Machine-learning estimates, not calculations

Crystal  Case  Theory  Migration barrier [eV]
SiC  Cr_C-V_C pair in charge state +1, 3C  ML-predicted r2SCAN  5.63